Machine-learning estimates, not calculations

The Fe_Hf-V_Hf complex in monoclinic HfO2 in P21/c was studied in surrogate HSE06, where its binding energy (Fermi level at mid-gap) equals -0.57 eV.
Within estimated HSE06, Nb on Al's site next to interstitial Cr in alpha-Al2O3 is found to have a neutral-state association energy of 1.39 eV.